Surrogate-model predictions for materials that may not exist (not simulated directly).

We ran ML-HSE06 on TaFeSe2O8 [Cm] and found that its sub-gap reflectivity R is 0.109.

We ran ML-r²SCAN on Pd2Ir4Al3As [P-4m2] and found that its V/N is 14.4 A^3/atom.

When a Br_{S} center in shandite-type Co3InS2Sn (in the growth environment that most promotes this defect) is calculated with ML-r²SCAN with HSE06 band edges (remark: further charges may be stable), the defect formation energy of the 0 charge state for EF at the valence band edge is 1.82 eV.

We ran ML-r²SCAN on Fe2InPt2 [Immm] and found that its calculated density is 13.3 g/cc.

We ran ML-r²SCAN on LuHfN2F [P-3m1] and found that its V/N is 13.4 A^3/atom.

We ran ML-r²SCAN + spin-orbit coupling on Al2Ba5S13Y2Zr [P6_3/mmc] and found that its spin-splitting parameter α of the valence band is 0.0000 eV Å.

When Ge4La2Pt3V [P-4m2] is calculated with ML-r²SCAN, the E_coh (SOC) is 5.23 eV per atom.

We ran ML-HSE06 + spin-orbit coupling on the junction between Al0.875Ga0.125As0.5625P0.4375 and Hg0.4375Cd0.5625Se grown on GaAs(001) and found that its predicted bandgap of Al0.875Ga0.125As0.5625P0.4375 is 1.94 eV.

We ran ML-r²SCAN + spin-orbit coupling on Cl8MoO2Sb [P2_1/c] and found that its SOC-induced spin-splitting parameter α (conduction band) is 0.0000 eV Å.

When interstitial O in Bi3TiSbO9 [P21] is calculated with ML-r²SCAN with HSE06 band edges (remark: further charges may be stable), the donor ionization energy (0/+1) is 2.93 eV.

When AsBa2BiPt6 [R-3m] is calculated with ML-r²SCAN, the Young's modulus of elasticity is 71 GPa.

We ran ML-r²SCAN on C13Ca3Zn [P3m1] and found that its unscreened Drude plasma frequency ħω_p is 4.36 eV.

When FeP21Ru7Te3Th2 [P-43n] is calculated with ML-r²SCAN, the elastic tensor component C12 is 73 GPa.

We ran ML-r²SCAN on GaSiTi [I4_1/amd] and found that its elastic tensor component C33 is 246 GPa.

We ran ML-r²SCAN on AlTiV2 [F-43m] and found that its calculated density is 4.80 g/cc.

When CsLiAgSeCl [Cmc21] is calculated with ML-r²SCAN+rVV10, the calculated density is 4.59 g/cc.

When Ce2Ni12P7 [P-6] is calculated with ML-r²SCAN, the max. atomic moment is 0.60 Bohr magnetons.

We ran ML-r²SCAN on Ag6Br8Mg [R-3] and found that its phonon cut-off frequency ν_max is 250 1/cm.

When AgBaH4Na [P3m1] is calculated with ML-r²SCAN, the mean longitudinal optical phonon energy is 56.1 meV.

We ran ML-HSE06 on Cu5O14V4 [P2_1/m] and found that its sub-gap reflectivity R is 0.163.

When KLiOsF6 [P312] is calculated with ML-r²SCAN shifted to the HSE06 gap, the refractive index perpendicular to the c axis at 589 nm is 1.49.

We ran ML-r²SCAN on Mg4SSe3 [P-43m] and found that its e⁻ polaron eff. mass is 0.267 mₑ.

When Se3Sr2 [C2/c] is calculated with ML-r²SCAN + spin-orbit coupling, the VB spin splitting is 0.00 meV.

We ran ML-r²SCAN on ZrPtZnAl [F-43m] and found that its unscreened Drude plasma frequency ħω_p is 4.85 eV.